Rough figures, taken from calculations and perturbed at random

We ran approximate HSE06 on a Zr atom occupying an Al lattice site next to a Ga atom occupying an Al lattice site in α-Al<sub>2</sub>O<sub>3</sub> (space group #167) and found that its binding energy of the complex ((Ga<sub>Al</sub>-Zr<sub>Al</sub>)[+1] formed from Ga<sub>Al</sub>[0] + Zr<sub>Al</sub>[+1], energy cost of separating the pair) is -0.27 eV.

We ran approximate HSE06 on As on Si's site next to interstitial Cl in diamond cubic Si (space group Fd-3m) and found that its binding energy of the complex (Fermi energy at mid-gap, energy cost of separating the pair) is -0.1 eV.

We ran approximate HSE06 on an O-site vacancy next to a Na atom occupying a Sn lattice site in alpha-SnO and found that its binding energy of the complex (Fermi energy at the conduction band edge, energy cost of separating the pair) is -0.22 eV.

We ran approximate HSE06 on a P atom occupying a N lattice site next to a Mn atom occupying a Ga lattice site in Ga1 N1 and found that its binding energy of the complex ((Mn<sub>Ga</sub>-P<sub>N</sub>)[+2] formed from Mn<sub>Ga</sub>[+2] + P<sub>N</sub>[0], energy cost of separating the pair) is 1.08 eV.

We ran approximate HSE06 on a Ta atom occupying a Hf lattice site next to a Lu atom occupying a Hf lattice site in monoclinic HfO<sub>2</sub> (space group #14) and found that its binding energy of the complex ((Lu<sub>Hf</sub>-Ta<sub>Hf</sub>)[+1] formed from Lu<sub>Hf</sub>[0] + Ta<sub>Hf</sub>[+1], energy cost of separating the pair) is 0.12 eV.

We ran approximate HSE06 on a Si atom occupying a Hf lattice site next to a Si atom occupying a Hf lattice site in Hf1 O4 Zr1 (space group #7) (an ordered alloy) and found that its binding energy of the complex (neutral defects, energy cost of separating the pair) is 0.42 eV.

We ran approximate HSE06 on a P atom occupying a C lattice site next to a N atom occupying a C lattice site in 4H-SiC and found that its binding energy of the complex ((N<sub>C</sub>-P<sub>C</sub>)[+1] formed from N<sub>C</sub>[+1] + P<sub>C</sub>[+1] + e⁻, energy cost of separating the pair) is -0.02 eV.

We ran approximate HSE06 on a Se atom occupying a S lattice site next to a Re atom occupying a Mo lattice site in 2H-MoS<sub>2</sub> (remark: the donor level of Re_Mo is probably too deep) and found that its binding energy of the complex ((Re<sub>Mo</sub>-Se<sub>S</sub>)[0] formed from Re<sub>Mo</sub>[0] + Se<sub>S</sub>[0], energy cost of separating the pair) is -0.12 eV.